Compound & Symmetry & System & Functional & Remark & ε(+1/0) − E$_v$ [eV] \\
\hline
X1 phase yttrium monosilicate & - & iron on the yttrium site & ML-DFT-HSE06 & further charges may be stable & 0.6 \\
C$_{19}$H$_{20}$INO$_3$ & P1 & oxygen vacancy & ML-DD-RSH-CAM & further charges may be stable & 1.2 \\
Ba$_5$Ge$_2$N$_6$ & C2/c & oxygen on the nitrogen site & ML-DFT-HSE06 & further charges may be stable & 2.1 \\
CaMg$_3$Sc$_4$Se$_8$S$_2$ & Fd-3m & scandium interstitial & ML-DD-RSH-CAM & further charges may be stable & 2.6 \\
La$_2$CuCoO$_6$ (lanthanum copper cobalt oxide) & P2$_1$/c & antisite cobalt on the copper sublattice & ML-DFT-HSE06 & further charges may be stable & 0.4 \\
Ca$_2$GeTe$_4$ & Pna2$_1$ & tellurium interstitial & ML-DFT-HSE06 & further charges may be stable & 0.4 \\
LiGaW$_2$O$_8$ (lithium gallium tungsten oxide) & P2/c & silicon on the gallium site & ML-r2SCAN with HSE06 band edges & further charges may be stable & 3.9 \\
Mg2C & Fm-3m & B on C's site & ML-DFT-HSE06 & further charges may be stable & 0.3 \\
GaAlO3 & P21/m & interstitial Al & ML-DFT-HSE06 & further charges may be stable & 5.3 \\
Sr$_5$Se$_4$S & Immm & sulfur vacancy & ML-r2SCAN+rVV10 with HSE06 band edges & further charges may be stable & 2.6 \\
Ca$_4$P$_6$O$_{19}$ & P-1 & nitrogen on the oxygen site & ML-DD-RSH-CAM & further charges may be stable & 1.8 \\
Zn$_8$Se$_7$S & F-43m & rhodium on the zinc site & ML-DFT-HSE06 & further charges may be stable & 0.4 \\
Ag1 As1 O5 Sn1 & C2/c & N(O) defect & ML-r2SCAN with HSE06 band edges & further charges may be stable & 0.2 \\
scandium sesquiselenide & C2/m & indium on the scandium site & ML-DFT-HSE06 & further charges may be stable & 0.0 \\
BaCa$_5$As$_4$ (barium calcium arsenide) & P-3m1 & bismuth on the arsenic site & ML-DFT-HSE06 & further charges may be stable & 0.0 \\
Y$_2$Zn$_2$O$_5$ (yttrium zinc oxide) & Fdd2 & yttrium interstitial & ML-r2SCAN with HSE06 band edges & further charges may be stable & 3.9 \\
Ca$_3$SO$_6$ & R-3 & oxygen vacancy & ML-DD-RSH-CAM & further charges may be stable & 4.6 \\
CsYS$_2$ (cesium yttrium sulfide) & P-1 & chlorine on the sulfur site & ML-r2SCAN+rVV10 with HSE06 band edges & further charges may be stable & 3.1 \\
NaSb5O8 & P-1 & Ge on Sb's site & ML-DFT-HSE06 & further charges may be stable & 1.2 \\
YZnAsO & P4/nmm & zirconium on the yttrium site & ML-DD-RSH-CAM & further charges may be stable & 1.4 \\
SrCaZnP$_2$ (strontium calcium zinc phosphide) & Cmc2$_1$ & holmium on the zinc site & ML-r2SCAN with HSE06 band edges & further charges may be stable; 4f levels left out & 1.0 \\
RaClF & P4/nmm & chlorine vacancy & ML-DD-RSH-CAM & further charges may be stable & 6.6 \\
TlCdCl$_2$F & P2$_1$/m & oxygen on the fluorine site & ML-r2SCAN+rVV10 with HSE06 band edges & further charges may be stable & 0.9 \\
Sr$_2$BiSbO$_6$ & C2/m & antisite bismuth on the strontium sublattice & ML-r2SCAN with HSE06 band edges & further charges may be stable & 2.4 \\